Machine-learning estimates, not calculations

ML-r²SCAN+rVV10 predicts that CoAl(110) on Si-terminated Mo$_{3}$Si(110) (remark: this method has passed no lab check, and failed one on pairs that react) has a work of separation (WoS) of 3.7 J/m^2. ML-r²SCAN+rVV10 gives a monoclinic Pt$_{3}$Si(11$\bar{1}$)/hexagonal BaAgSb(0001) stack (remark: this method failed a lab check: work of separation) a work of interfacial separation of 1.1 J/m^2. ML-r²SCAN+rVV10 predicts that Pm-3m TaIr3(111) on Fm-3m Cs2GeF6(111) (remark: this method failed a lab check: work of separation) has a work of interfacial separation of 0.4 J/m^2. ML-r²SCAN+rVV10 predicts that P63/mmc NiSb(10-10) on Pmc21 InGaN2(100) [wurtzite (11-20)] (remark: this method failed a lab check: work of separation) has a work of interfacial separation of 1.6 J/m^2. ML-r²SCAN+rVV10 gives Fm-3m ZrN(100) on I-42m Cu2HgGeS4(110) (remark: this method failed a lab check: work of separation) a work of interfacial separation of 1.5 J/m^2. ML-r²SCAN+rVV10 gives an orthorhombic Ti$_{3}$B$_{4}$(001)/cubic RuAl(110) stack a work of interfacial separation of 4.2 J/m^2. ML-r²SCAN+rVV10 gives a hexagonal Hf(10$\bar{1}$1)/tetragonal MnPd(110) stack a work of interfacial separation of 3.8 J/m^2. ML-r²SCAN+rVV10 gives an ε-Cu$_{15}$Si$_{4}$(110)/cubic OsSi(110) stack (remark: this method failed a lab check: work of separation) a work of interfacial separation of 3.4 J/m^2. ML-r²SCAN+rVV10 predicts that a β-DyH$_{2}$(110)/cubic BaNbO$_{3}$(100) stack has a work of interfacial separation of 1.9 J/m^2. ML-r²SCAN+rVV10 gives a cubic MgSe(100)/orthorhombic Sr$_{2}$In$_{2}$O$_{5}$(100) stack a work of interfacial separation of 1.2 J/m^2. ML-r²SCAN+rVV10 predicts that a tetragonal BiOI(001)/layered perovskite Ca$_{3}$Ti$_{2}$O$_{7}$(100) stack has a work of interfacial separation of 0.4 J/m^2. ML-r²SCAN+rVV10 gives Fd-3m NdPt2(110) on P21/c Pd7Se2(001) a work of interfacial separation of 2.9 J/m^2. ML-r²SCAN+rVV10 predicts that a C49 HfGe$_{2}$(010)/tetragonal ZnGeAs$_{2}$(100) stack (remark: this method failed a lab check: work of separation) has a work of interfacial separation of 1.6 J/m^2. ML-r²SCAN+rVV10 gives a cubic Nb$_{3}$Pt(100)/rhombohedral LaAlO$_{3}$(11$\bar{2}$0) stack (remark: this method failed a lab check: work of separation) a work of interfacial separation of 2.1 J/m^2. ML-r²SCAN+rVV10 gives a hexagonal Zr(0001)/orthorhombic LaFeO$_{3}$(100) stack (remark: this method failed a lab check: work of separation) a work of interfacial separation of 3.3 J/m^2. ML-r²SCAN+rVV10 gives an orthorhombic GeSe(001)/α-Li$_{3}$N(10$\bar{1}$0) stack a work of interfacial separation of 1 J/m^2.